Values estimated by a neural network for real and hypothetical materials (not first-principles results):

When yttrium(III) chloride (YCl<sub>3</sub>) (Pnma) is calculated with ML-r2SCAN+rVV10 shifted to the HSE06 gap, the refractive index at long wavelengths is 1.85. When Ba<sub>8</sub>La<sub>4</sub>O<sub>17</sub> (Cm) is calculated with ML-r2SCAN shifted to the HSE06 gap, the refractive index at long wavelengths is 1.92. We ran ML-r2SCAN+rVV10 shifted to the HSE06 gap on Mg<sub>3</sub>SnGe<sub>2</sub>Br<sub>12</sub> (Fdd2) and found that its refractive index at long wavelengths is 2.09. We ran ML-r2SCAN shifted to the HSE06 gap on Ti<sub>2</sub>TlIn<sub>3</sub>Co<sub>2</sub>Ag<sub>2</sub>S<sub>10</sub> (P-1) and found that its refractive index at long wavelengths is 2.87. When Na3CuAg3Br8 (C2/m) is calculated with ML-r2SCAN shifted to the HSE06 gap, the refractive index at long wavelengths is 2.15. When Ba<sub>3</sub>Ca<sub>3</sub>Sc<sub>4</sub>N<sub>8</sub> (Cc) is calculated with ML-r2SCAN shifted to the HSE06 gap, the refractive index at long wavelengths is 2.41. We ran ML-r2SCAN shifted to the HSE06 gap on LiMoIrSi (F-43m) and found that its refractive index at long wavelengths is 5.21. When Rb<sub>2</sub>SiSnAs<sub>2</sub>O<sub>9</sub> (R-3m) is calculated with ML-r2SCAN shifted to the HSE06 gap, the refractive index at long wavelengths is 1.74. We ran ML-r2SCAN+rVV10 shifted to the HSE06 gap on Ac<sub>2</sub>NSF (I-4m2) and found that its refractive index at long wavelengths is 2.25. When Zr<sub>2</sub>RuPdBi<sub>2</sub> (I-42d) is calculated with ML-r2SCAN shifted to the HSE06 gap, the refractive index at long wavelengths is 4.34. We ran ML-r2SCAN+rVV10 shifted to the HSE06 gap on C<sub>13</sub>H<sub>14</sub>Ag (Pc) and found that its refractive index at long wavelengths is 1.81. We ran ML-r2SCAN shifted to the HSE06 gap + SOC on antifluorite sodium polonide and found that its refractive index at long wavelengths is 2.28. When AlGaNi<sub>3</sub>O<sub>8</sub> (P6<sub>3</sub>mc) is calculated with ML-r2SCAN+U shifted to the HSE06 gap, the refractive index at long wavelengths is 2.55. We ran ML-r2SCAN shifted to the HSE06 gap on Mg<sub>2</sub>HgGe<sub>3</sub>SeS<sub>2</sub> (P3m1) and found that its refractive index at long wavelengths is 2.95. When Na<sub>2</sub>BiNpS<sub>4</sub> (P2/m) is calculated with ML-r2SCAN+rVV10 shifted to the HSE06 gap, the refractive index at long wavelengths is 2.56. When Na<sub>2</sub>NiMn<sub>2</sub>O<sub>6</sub> (Cmce) is calculated with ML-r2SCAN+U shifted to the HSE06 gap, the refractive index at long wavelengths is 2.13.